Values estimated by a neural network for real and hypothetical materials (not first-principles results)

| compound | space group | case | functional | remark | result |
|---|---|---|---|---|---|
| ZnAl3Ca2 | Cm | - | ML-r2SCAN meta-GGA | - | electrical resistivity at 300 K 24 μΩ-cm |
| Si4Sn4Te3Se9 | R-3 | neutral vacancy on the Si sublattice, silicon chemical potential at its upper limit | ML-r2SCAN+rVV10 | - | ΔE_f 2.0 eV |
| yttrium indium oxide/La0.5Y0.5Al0.25Sc0.75O3 heterojunction grown on K0.5Ag0.5Ta0.25Nb0.75O3(001) | - | - | an ML model of a dielectric-dependent hybrid+SOC | this method failed a lab check | CBO (La0.5Y0.5Al0.25Sc0.75O3 − YInO3) 1.4 eV |
| AlZrInN4H2 | P3m1 | - | ML-r2SCAN+rVV10 | - | K_0 90 GPa |
| HgIn4As4Se | R3m | C on As's site | ML-r2SCAN+rVV10 with HSE06 band edges | further charges may be stable | charge-state transition level (−/0) referenced to the VBM 0.0 eV |
| yttrium disilicide (001) [I41/amd]/tin dioxide (100) [P42/mnm] junction | - | - | ML-r2SCAN+rVV10 | this method failed a lab check | work of separation W_sep 2.1 J/m^2 |
| W5Ta6Ti | Amm2 | - | ML-r2SCAN meta-GGA | - | K_0 237 GPa |
| CuTi/amorphous zirconia gate stack | - | - | ML-r2SCAN meta-GGA | a learned potential made the glass; this method failed a lab check | effective work function (EWF) 3.8 eV |
| CdPoO3 | R-3 | - | ML-HSE06 hybrid DFT | - | predicted E_gap 3.5 eV |
| Ca2(O2)F2 | P-1 | (001) surface | ML-r2SCAN+rVV10 | - | IP 5.5 eV |
| sodium hexafluoroiridate(IV) (Na2IrF6) | P-3m1 | - | ML-r2SCAN meta-GGA | without LO-TO splitting | maximum zone-center phonon frequency (no LO-TO splitting) 611 cm⁻¹ |
| Y3MoN5 | C2/m | - | ML-r2SCAN meta-GGA | - | static ε_r 24 |
| ruthenium aluminide (110) on top of Ti-terminated titanium diboride (0001) | - | - | ML-r2SCAN+rVV10 | this method failed a lab check | work of separation W_sep 5.2 J/m^2 |
| Sn3In4O12 | P1 | substitutional Cr on the Sn site | ML-r2SCAN with HSE06 band edges | further charges may be stable | charge-state transition level (−/0) referenced to the VBM 2.4 eV |
| amorphous hafnium oxide/gallium antimonide | - | - | ML-r2SCAN with hybrid band edges | a learned potential made the glass; this method failed a lab check | conduction band discontinuity (HfO2 relative to GaSb) 2.3 eV |
| Pb3Zn on amorphous HfSiO4 | - | - | ML-r2SCAN meta-GGA | a learned potential made the glass | unrelaxed W_sep 0.2 J/m^2 |
| (Lu,Th)O_x-inserted amorphous SiO2/HfO2 (inserted cations: 50% Lu, 50% Th) | - | - | ML-r2SCAN meta-GGA | a learned potential made the glass; this method failed a lab check; the HfO2 is largely crystalline | V_t shift -0.29 V |
| titanium ditelluride/1L-SnSe2 | - | - | ML-r2SCAN+rVV10 with HSE06 band edges | this method failed a lab check | n-type Schottky barrier height 0.2 eV |
| Hg5Te4Se (11-26) | R3m | - | ML-r2SCAN+rVV10 | - | surface energy σ 0.3 J/m^2 |
| Ba2Sc2B4O11 | C2/c | vacancy on the B sublattice | ML-HSE06 hybrid DFT | further charges may be stable | charge-state transition level (−/0) referenced to the VBM 2.1 eV |
| bilayer of (IO)2SO4 | - | - | ML-r2SCAN+rVV10 | this method failed a lab check | ideal work of separation 0.27 J/m^2 |
| amorphous 41.8Ta2O5·44SiO2·14.2HfO2 | - | - | ML-r2SCAN meta-GGA | a learned potential made the glass | total dielectric constant (electronic + ionic) 12 |
| SrAgSb | P63/mmc | at 300 K | ML-r2SCAN+rVV10 | - | lattice thermal conductivity κ_l in the absence of isotopic disorder 2.3 W m⁻¹ K⁻¹ |
| a-La43Te57 | - | - | ML-r2SCAN meta-GGA | a learned potential made the glass | total dielectric constant (electronic + ionic) 23 |
| tantalum carbide (100) [Fm-3m]/thallium bismuth sulfide (0001) [R-3m] | - | - | ML-r2SCAN+rVV10 with HSE06 band edges | this method failed a lab check | n-type Schottky barrier height -0.5 eV |
| amorphous 70.2ZnO·19In2O3·10.7SnO2 | - | - | ML-r2SCAN meta-GGA | a learned potential made the glass | total dielectric constant (electronic + ionic) 14 |
| Cu3K7As2 | P-3m1 | - | ML-r2SCAN meta-GGA | - | predicted E_gap 0.0 eV |
| ZnHgSiS4 | I-4 | Si vacancy diffusion, ion charge: 1, path: the easiest | ML-HSE06 on a learned potential's paths | - | diffusion barrier 1.7 eV |
| Al5Cu2Ba (011) | Immm | - | ML-r2SCAN meta-GGA | - | r²SCAN ΔE_ads(C) 2.7 eV |
| crystalline V3MoC4/amorphous zirconia gate stack, with 4.5 interfacial O atoms per nm² | - | - | ML-r2SCAN meta-GGA | a learned potential made the glass | unrelaxed W_sep 3.3 J/m^2 |
| SrNa2I2Br2 | P21/c | - | ML-r2SCAN meta-GGA | - | formation energy -1.9 eV atom⁻¹ |
| In2Zn3Se6 | R3 | substitutional Au on the Zn site, in the growth limit that most favours this defect | ML-r2SCAN+rVV10 with HSE06 band edges | further charges may be stable | E_form (E_F at midgap) 0.9 eV |